Estimates, from a fitted model

Table. ML-estimated Poisson's ratio.
RbTa2CuF13 (rubidium tantalum copper fluoride): 0.25
cubic Sr0.92Ni4Sb8.79Sn3.21 (Im-3, no. 204): 0.27
EuAsSe4: 0.29
CuPb4 intermetallic: 0.38
Mg0.8Cd0.2B2: 0.19
PC3Br15: 0.29
cubic Nd3SbO7 (Fm-3m, no. 225): 0.27
Nb4CPtN4: 0.29
Ag2Se0.8S0.2: 0.40
Sb0.1Ga0.9: 0.31
AuSe0.85S0.15: 0.33
K2TlF3 (potassium thallium fluoride): 0.31
SrMgC2O6 (R-3): 0.30
Re3GeO8: 0.30
Dy0.92Hf0.08 intermetallic: 0.26
MnZn2 intermetallic: 0.28